Estimated by a model fitted to DFT

Sn(100)/Bi4Te3(10-14) stack
functional: estimated r2SCAN+rVV10
remark: this method failed a lab check: work of separation
work of separation: 0.71 J/m²

YFeO3(110)/rhombohedral LaAlO3(10-11) stack
functional: estimated r2SCAN+rVV10
work of separation: 3.33 J/m²

Fm-3m Ca(111) on Pm-3m NdCd(100)
functional: estimated r2SCAN+rVV10
work of separation: 1.54 J/m²

CuAu3(110)/monoclinic Al2O3(100) stack
functional: estimated r2SCAN+rVV10
remark: this method failed a lab check: work of separation
work of separation: 0.71 J/m²

AgCl(100)/NaLuS2(10-14) stack
functional: estimated r2SCAN+rVV10
work of separation: 1.05 J/m²

Nb5N6(0001)/GeS(100) stack
functional: estimated r2SCAN+rVV10
remark: this method failed a lab check: work of separation
work of separation: 1.91 J/m²

HfN(100)/PaAs(100) stack
functional: estimated r2SCAN+rVV10
work of separation: 1.62 J/m²

Pmmn TaNi3(010) on P6/mmm YGa2(0001)
functional: estimated r2SCAN+rVV10
work of separation: 3.58 J/m²